Estimates, from a fitted model

Columns: ML-estimated atomic volume [Å³]; ML-estimated shear modulus G [GPa]; ML-estimated thermal conductivity k [W/(m K)]; ML-estimated Debye temperature Θ_D [K]; ML-estimated bulk modulus [gigapascals]
SbP2H11C4O2 | 11.26 7.2 1.88 264 11
F9C3SICl2 | 17.69 4.13 0.96 159 7.9
La3Ga2I2 | 31.5 21.4 1.35 191 43
Cs2Pd3Ag4N12O24 | 14.60 10.2 1.22 201 24
Rb6MnO4 | 23.4 11.2 1.13 187 32
BaCaSbF | 28.6 20.8 1.65 235 39
Be2BiB5O11 | 10.27 52 4.04 542 80
Cl2NbO2 (C2/m) | 20.0 18.5 2.52 258 32